All values below are estimates from a machine-learned model of what the named method would give, not calculations or measurements. Some random noise has been added.

Density functional theory with ML-estimated HSE06 puts the complex binding energy (sum of the two neutral formation energies minus that of the neutral pair) for W substituting for Si with a single vanadium atom replacing Si as its nearest neighbour in silicon at 2.09 eV.
The value we adopt for the ML-estimated HSE06 binding energy (drop in energy from two distant neutral defects to one neutral pair) of Mn substituting for Si immediately neighbouring an extra Zr atom between lattice sites in silicon is 2.52 eV.
Applied to Si (Fd-3m) with Ta at an interstitial site sitting right next to one Be atom in place of a host Si atom, ML-estimated HSE06 gives the neutral binding energy (referenced to the two isolated neutral defects, positive if pairing is favoured) as about 2.6 eV.
According to ML-estimated HSE06, the pair binding energy (neutral charge states, negative if unbound) for the nearest-neighbour configuration of an interstitial Pd atom and substitutional N in germanium equals 1.4 eV.
System: the C_Si substitutional defect with substitutional Au as its nearest neighbour in silicon; functional: ML-estimated HSE06; binding energy (cost of moving the two defects far apart, all species neutral): 0.27 eV.
We report the ML-estimated HSE06 complex binding energy (sum of the two neutral formation energies minus that of the neutral pair) for the N_i defect and one Zr atom in place of a host Si atom in adjacent positions in the silicon lattice as 2.30 eV.
Using ML-estimated HSE06, we find that the defect-pair binding energy (all species neutral, positive for attraction) for Si (Fd-3m) containing substitutional Sb and one Fe atom in an interstitial position as nearest neighbours is 0.2 eV.
Evaluating the binding energy (neutral pair relative to its separate neutral parts, positive if bound) for interstitial H directly beside substitutional vanadium in silicon with ML-estimated HSE06 gives 1.7 eV.
For germanium containing a single H interstitial attached to a cluster of three Si substituted next to a vacancy, we find the ML-estimated HSE06 attachment energy (one extra neutral interstitial joining a neutral cluster, positive if bound) to be about 1.8 eV.
Result for SiGe (F-43m) containing the Be_Si substitutional defect and Ni at a site normally held by Ge as nearest neighbours, ML-estimated HSE06 level, pairing energy (isolated neutral defects minus neutral pair, positive if bound): about 0.2 eV.
The entry for Ru occupying one Ge site and Se substituting for Si side by side in SiGe (F-43m) records the ML-estimated HSE06 binding energy (separated minus paired, all defects neutral) as about 1.8 eV.
When the complex formed when W at an interstitial site joins a single Al2V defect in Ge is treated with ML-estimated HSE06, the interstitial detachment energy (cost of moving the added interstitial far from the cluster, all species neutral) is 2.72 eV.
What does ML-estimated HSE06 give for the pair binding strength (energy by which the neutral pair lies below its separate neutral constituents) of the 1NN complex of one Hf atom in place of a host Ge atom with the Zn interstitial in SiGe, ordered as zinc blende (the real alloy is random)? 1.30 eV.
The ML-estimated HSE06 binding energy (energy released when two neutral defects form a neutral pair) for the 1NN complex of the Hf_Si substitutional defect with one Se atom in place of a host Si atom in SiGe, ordered as zinc blende (the real alloy is random) is 0.5 eV.
